ML estimates for possibly hypothetical materials

ML-r2SCAN run on Co6Fe9P5Zr15 (R3m) finished: spin polarisation of current = 21 %
ML-r2SCAN run on AlCoCuMo5W2 (F-43m) finished: spin polarisation of current = -4 %
ML-r2SCAN run on CaCr4CuSe8 (F-43m) finished: spin polarisation of current = 56 %
ML-r2SCAN run on Ag2MnPd8 (C2/m) finished: spin polarisation of current = 31 %
ML-r2SCAN run on Ta2Co3Rh2 (C2/m) finished: spin polarisation of current = 10 %
ML-r2SCAN run on TiNi2Sn (P42/mmc) finished: spin polarisation of current = 10 %
ML-r2SCAN+rVV10 run on AlTe8V4 (F-43m) finished: spin polarisation of current = 7 %
ML-r2SCAN run on CuIr5Pt6 (Cmmm) finished: spin polarisation of current = 0 %
ML-r2SCAN run on Ir4LaSr (F-43m) finished: spin polarisation of current = 3 %
ML-r2SCAN run on IrNi5 (P4/mmm) finished: spin polarisation of current = 20 %
ML-r2SCAN run on RhRu6Sn2Zn3 (Cmmm) finished: spin polarisation of current = 8 %
ML-r2SCAN run on Cr5In4S4 (C2/m) finished: spin polarisation of current = 6 %
ML-r2SCAN run on CrCuRe14 (Pmmm) finished: spin polarisation of current = -3 %
ML-r2SCAN run on Co2CuHf3Ni3P6 (I-4m2) finished: spin polarisation of current = 11 %
ML-r2SCAN run on Cr6Te16Si7 (Fm-3m) finished: spin polarisation of current = 44 %
ML-r2SCAN run on AlCa8CoGa3Ru (C2/m) finished: spin polarisation of current = 6 %